Predictions of a model fitted to DFT (not first-principles results)

With ML-DFT (r2SCAN), we obtain for cubic Ag3Se4Sr (space group Pm-3n) an interband ε2 (0.5 eV) of 42.7. With ML-DFT (r2SCAN), we obtain for tetragonal ordered TaIn0.5Al1.5Sn (space group P-4m2) an elastic constant (C66) of 86.6 GPa. With ML-r²SCAN with HSE06 band edges, we obtain for the ZrOs2/AlSb(110) metal-semiconductor junction (remark: this method failed a lab check) a hole barrier of 0.77 eV. Calculations on the Ta5B6/Si(111) metal-semiconductor junction, with Ga segregation with ML-r²SCAN with HSE06 band edges (remark: this method failed a lab check) yield a hole barrier of 0.53 eV.